Machine-learning estimates, not calculations

rhombohedral YOF, vacancy-mediated P_Y (V_Y partner) [-1] | ML-predicted r2SCAN | long-range migration barrier: 3.25 eV
ZnO (P63mc), Sc migration by the interstitial mechanism, wurtzite, charge +1 | ML-estimated r2SCAN | long-range migration barrier: 0.94 eV
Si2N2O, Cd interstitial in the +2 charge state, orthorhombic | ML-predicted r2SCAN | diffusion barrier: 0.74 eV
Y3Al5O12, +2 state of Be in interstitial configuration, garnet | surrogate r2SCAN | long-range migration barrier: 0.84 eV
LaAlO3, diffusing N interstitials in charge state -3, rhombohedral | ML-estimated r2SCAN | kinetic barrier to long-range diffusion: 1.71 eV
ZnTe, As(i) [0], zinc-blende | ML-HSE06 | activation energy for migration: 0.43 eV
tetragonal ZrO2, Cr_int in charge state +3 | estimated r2SCAN | migration barrier: 2.4 eV
GeO2, mobile interstitial B, q = +3, α-quartz | ML-r2SCAN | hopping barrier for long-range diffusion: 0.87 eV
GaSb (F-43m), Ru in interstitial configuration carrying total charge 0, zinc-blende | ML-r2SCAN | activation energy for migration: 0.73 eV
bixbyite Sc2O3, La_Sc–V_Sc pair in charge state -3 | estimated r2SCAN | activation energy for migration: 2.83 eV
zinc-blende ZnSe, mobile interstitial Zr in the +4 charge state | ML-estimated HSE06 | rate-limiting migration barrier: 1.85 eV
fluorite-type NiSi2, Ti on Si moving with a neighbouring V_Si | ML-predicted r2SCAN | energy barrier for diffusion (excluding formation): 1.94 eV